Estimated by a model fitted to DFT

When tetragonal NbPd3 (101) deposited on anti-ThCr2Si2-type La2BiO2 (101) is calculated with ML-predicted r2SCAN+rVV10, the work of interfacial separation is 2.6 J m⁻².
We ran ML-predicted r2SCAN+rVV10 on cubic SrHg (110) deposited on CrB-type NiB (010) and found that its work of interfacial separation is 2.1 J m⁻².